crystal & space group & method & effective mass (holes) [m_0] \\
\hline
C16H13ClO3 & P-1 & ML-r2SCAN+rVV10 & 10 \\
TiNi2CeO6 & P21 & ML-r2SCAN+U & 5 \\
Mg2SnGeAs4 & I-4 & ML-r2SCAN+rVV10 & 0.5 \\
MgSb2F8·6H2O & P21/c & ML-r2SCAN+U+rVV10 & 11 \\
Sr2LuCoO6 & I4/mmm & ML-r2SCAN+U & 2.0 \\
Y3Cu4P7Au2S22 & P1 & ML-DFT-r2SCAN & 3 \\
RaCeN2 & Cm & ML-DFT-r2SCAN & 1.2 \\
C16H12N2O8Zn & Fdd2 & ML-r2SCAN+rVV10 & 12 \\